A machine-learned model estimated all of the following values to approximate the stated functional; they are not calculations or measurements. Some random noise has been added.

The neutral-pair binding energy (positive when the pair is more stable than its separate neutral parts) for one Pd atom in an interstitial position paired with the Si-on-O substitution at nearest-neighbour distance in CeO2, according to ML-predicted HSE06, is 2.5 eV.
Within the ML-predicted HSE06 approximation, the binding energy (drop in energy from two distant neutral defects to one neutral pair) for a single B interstitial paired with Sb occupying one Al site at nearest-neighbour distance in AlN (P63mc) takes the value 0.5 eV.
For a defect pair in tetragonal SrTiO3 with the Pd_i defect next to As on the Ti sublattice, the ML-predicted HSE06 pair binding energy (energy of the isolated neutral defects minus that of the neutral pair) is about 1.0 eV.
Turning to a single H interstitial next to a single Ag atom replacing Sc in bixbyite Sc2O3, the ML-predicted HSE06 binding energy (cost of moving the two defects far apart, all species neutral) amounts to about 4.77 eV.
In ML-predicted HSE06, the pair binding energy (neutral charge states, negative if unbound) associated with an extra Nb atom between lattice sites as a nearest neighbour of the Ti interstitial in rutile GeO2 is 0.7 eV.
Method: ML-predicted HSE06; property: binding energy; structure: the Co interstitial in the first coordination shell of Y substituting for Sc in bixbyite Sc2O3 (remark: all defects neutral); value: 0.88 eV.
According to ML-predicted HSE06, the binding energy (separated minus paired, all defects neutral) for one N atom in an interstitial position adjacent to the Al interstitial in θ-Al2O3 equals about 5.67 eV.
With ML-predicted HSE06, the pair dissociation energy (energy needed to split the neutral pair into isolated neutral defects) for the 1NN complex of an interstitial F atom with one Mn atom in an interstitial position in bulk 2H-WS2 is 2.2 eV.
